Ta (110) on top of lithium metasilicate-type Li2SiO3 (100) was studied in ML-r2SCAN+rVV10 with HSE06 band edges, where its φBn equals 2.06 eV. Within an ML model of a dielectric-dependent hybrid with spin–orbit coupling, the PbSnO3/NaTa0.5Sb0.5O3 heterojunction (substrate: AgNbO3(001)) (remark: this method failed a lab check) is found to have a VBM of the first layer relative to the second layer of 1.09 eV.